All values below are estimates from a machine-learned model of what the named method would give, not calculations or measurements. Some random noise has been added.

Our ML-predicted r2SCAN+rVV10 estimate of the relaxed work of separation (impurity left on the energetically preferred surface) for the tin(100)-on-dimolybdenum nitride (101) interface carrying 13.1 atoms/nm² of F (remark: this method has passed no lab check, and failed one on pairs that react) is 0.7 J/m².
The ML-predicted DFT (r2SCAN) functional places the interfacial work of separation (both surfaces relaxed, impurity retained by the one that binds it more strongly) for a layer of indium(101) on a substrate of lithium fluoride (110) with 4.5e14 Mg atoms per square centimetre sandwiched between them (remark: not checked against measurements) at 0.8 J/m².
As for gold(001) on magnesium gallate (001) with Mg impurities at 4.3e14 cm⁻² trapped beneath the film (remark: this method failed a lab check: a work of adhesion's change between two substrates), the interfacial work of separation (both surfaces relaxed, impurity retained by the one that binds it more strongly) with ML-predicted r2SCAN+rVV10 comes out at about 1.9 J/m².
According to ML-predicted DFT (r2SCAN), the film-substrate work of separation (including relaxation, with the impurity remaining on the surface where it is more stable) for the molybdenum(110)/lanthanum scandate (100) interface with a sheet density of 2.2e14 N atoms per cm² (remark: not checked against measurements) equals about 1.6 J/m².
For a film of palladium(001) on rutile-type titanium dioxide (110) with a sheet density of 2.6e14 B atoms per cm² at the interface (remark: this method failed a lab check: a work of adhesion's change between two substrates), the work of separation (relaxed separated slabs minus the joined interface, per unit area, with the impurity on its preferred side) at the ML-predicted r2SCAN+rVV10 level of theory is 1.47 J/m².
For rhodium(001) deposited over Cl impurities at 1.2e15 cm⁻² on tin dioxide (110) (remark: this method failed a lab check: a work of adhesion's change between two substrates), ML-predicted r2SCAN+rVV10 gives the film-substrate work of separation (including relaxation, with the impurity remaining on the surface where it is more stable) as 0.26 J/m².
Q: What is the ML-predicted r2SCAN+rVV10 interfacial work of separation for the cerium(001)/tantalum disilicide (10-11) interface after the addition of F at 1.50 monolayer coverage (remark: this method has passed no lab check, and failed one on pairs that react)? A: 1.94 J/m².
For the chromium(110)/TaN-terminated ε-TaN-type tantalum nitride (11-21) interface after the addition of P at an areal density of 11.4 nm^-2 (remark: this method has passed no lab check, and failed one on pairs that react), ML-predicted r2SCAN+rVV10 gives the separation energy per unit area (after relaxation, impurity kept on the side that minimizes the energy) as about 1.7 J/m².
For reference, the ML-predicted DFT (r2SCAN) relaxed work of separation (cost per unit area of detaching the film, with the impurity on the more favourable face) for an overlayer of tungsten(110) on iridium oxide (100) with N at a coverage of 0.92 ML at the buried interface (remark: not checked against measurements) is 2.6 J/m².
For the work of separation (relaxed separated slabs minus the joined interface, per unit area, with the impurity on its preferred side) for V-terminated vanadium diboride (0001) coated with Pt3Sn(111), with Ti at 0.69 monolayer coverage at the boundary (remark: this method has passed no lab check, and failed one on pairs that react), the ML-predicted r2SCAN+rVV10 value is about 5.43 J/m².
The predicted relaxed work of separation (cost per unit area of detaching the film, with the impurity on the more favourable face) for Al-terminated Ti2AlC(0001) coated with zinc(0001), with 5.3 atoms/nm² of C at the boundary (remark: this method has passed no lab check, and failed one on pairs that react), using ML-predicted r2SCAN+rVV10, is about 1.24 J/m².
If ML-predicted r2SCAN+rVV10 is used for palladium(111) bonded to vanadium monoboride (111) with Zr impurities at 2.9e14 cm⁻² in between (remark: this method has passed no lab check, and failed one on pairs that react), the resulting work of separation (relaxed separated slabs minus the joined interface, per unit area, with the impurity on its preferred side) is about 3.6 J/m².
